Estimates, from a fitted model

Table. ML-estimated band gap [eV].
CeCuNaSe3, 1.31
Rb2Hg3Ge2O8, 2.97
ordered NaIn0.5Ga0.5Te2, 1.38
ZnSiAg2Se4, 2.36
ScAg(ZrSe3)2 [P-31c], 0.95
PbBi0.25Sb1.75Te4, 0.23
K2TiSe3, 1.33
AgK2NbSe4, 2.15
K2PdI2Cl0.8Br3.2, 1.40
GdSbO4, 4.31
Sn0.007Ag0.68Ga0.64Ge0.343Se2, 1.92
Sc2SeI2O11, 4.33
LuTmS3, 2.62
CsLuZnTe3, 1.77
CaGeN2, 3.71
Rb5GaO4, 3.24
HfMgO3, 6.42
Ba2.4La0.33Sn0.67Bi2.6Se8, 0.75
K2LiBiCl6, 3.33
Cd4As2Cl3 [Pa-3], 1.96
LiCu3Se4Ge [P-43m], 1.47
CaSn(AsO4)2, 4.10
KSbAs2Se6, 1.49
TiKS2, 1.09
RbSbO2, 2.96
CsPbBrCl2, 2.70
K2In2GeSe6, 2.30
KAlAs2O6, 5.03
GeIn2Na2Te6, 1.46
CdPtI4, 1.88
BeClF, 9.13
ZnPb3Br2Cl6, 4.05